Estimates from a network trained on simulations for possibly hypothetical materials.

Compound; Theory; Remark; Energy per unit area required to separate the layers [J/m2]
MgC2N2H10 bilayer; ML-r²SCAN+rVV10; this method failed a lab check; 0.284